## platinum silicide (100) (Pnma) grown on CaPdF$_{6}$(01-12) (R-3)
ML-r2SCAN+rVV10 results
remark: this method failed a lab check
ideal work of separation: 3.17 J/m2

## zirconium disilicide (021) (Cmcm) grown on aluminum arsenide (110) (F-43m)
ML-r2SCAN+rVV10 results
remark: this method failed a lab check
ideal work of separation: 1.19 J/m2

## arsenic telluride (100) (C2/m) grown on InGaP$_{2}$(001) (P-4m2) [zincblende (100)]
ML-r2SCAN+rVV10 results
remark: this method failed a lab check
ideal work of separation: 0.41 J/m2

## Cmcm TiSi2(001) on Pnma Ni2Si(101)
ML-r2SCAN+rVV10 results
remark: this method failed a lab check
ideal work of separation: 3.57 J/m2

## hafnium oxide (100) (Pca2$_{1}$) grown on barium metasilicate (001) (P2$_{1}$2$_{1}$2$_{1}$)
ML-r2SCAN+rVV10 results
remark: this method failed a lab check
ideal work of separation: 1.22 J/m2

## CdZnTe$_{2}$(100) (P-4m2) [zincblende (110)] grown on potassium phosphide (0001) (P6$_{3}$/mmc)
ML-r2SCAN+rVV10 results
remark: this method failed a lab check
ideal work of separation: 0.50 J/m2

## I41/amd ScVO4(101) on P3121 Te(10-10)
ML-r2SCAN+rVV10 results
remark: this method failed a lab check
ideal work of separation: 0.34 J/m2

## I41/amd MoB(001) on Fddd TiSi2(010)
ML-r2SCAN+rVV10 results
remark: this method failed a lab check
ideal work of separation: 3.56 J/m2